Estimates, from a fitted model

CFeTi2 possesses an ML-estimated longitudinal sound velocity of 6.9 km/s.